Estimates, from a fitted model

Columns: ML-estimated hardness [HV]; ML-estimated room-temperature thermal conductivity [W m⁻¹ K⁻¹]; ML-estimated volume per atom [Å^3]; ML-estimated bulk modulus [gigapascals]
Sr<sub>3</sub>Bi<sub>4</sub>S<sub>9</sub>: 135 0.86 26.0 45.1
Cs0.7K0.3Br: 15.1 0.78 39.7 15.1
NaTmS3: 223 1.53 22.4 39.4
Hf<sub>0.95</sub>Tc<sub>0.05</sub>O<sub>2</sub>: 1114 6.7 11.44 204
CoAs<sub>4</sub> (R-3m): 781 6.6 17.64 115
ordered ZrSn<sub>0.5</sub>Ge<sub>0.5</sub>: 514 15.7 20.5 117
Ni0.62Fe0.4O2: 890 11.0 10.12 94
W0.2Re0.8: 739 29.5 14.84 358
Ni<sub>3</sub>B<sub>4</sub>: 1911 34.6 7.93 241
CuCeNi (Fm-3m): 349 14.1 17.97 73
Ta<sub>0.52</sub>W<sub>0.48</sub>N: 2051 24.0 10.44 375
CuGaSiSe<sub>4</sub>: 393 1.98 22.7 50
Zn<sub>2</sub>Ni: 409 79 13.10 118
PrOF: 559 4.90 15.18 122
In<sub>0.92</sub>Ga<sub>0.08</sub>As<sub>0.1</sub>P<sub>0.9</sub>: 492 11.6 25.2 68
Rh0.993Pt0.009Os0.006Sb0.993S0.993: 1081 8.3 18.23 137
Lu<sub>2.95</sub>Nd<sub>0.05</sub>Sc<sub>1.994</sub>V<sub>0.006</sub>Ga<sub>3</sub>O<sub>12</sub>: 1311 4.87 12.21 170
Pt<sub>0.91</sub>Rh<sub>0.09</sub>: 93 50 14.92 273
Ge5Pt6: 539 9.5 16.11 172
Ti<sub>0.31</sub>Hf<sub>0.69</sub>C: 2845 32.7 12.08 238
CsBi3Te3Cl4: 73 0.469 33.9 22.8
Co<sub>0.05</sub>Ru<sub>2.1</sub>Ir<sub>5</sub>B<sub>2</sub>: 924 14.7 12.39 332
FePtSnNi: 272 23.6 14.51 163
Rb<sub>5</sub>Se<sub>3</sub>: 54 0.88 37.7 18.7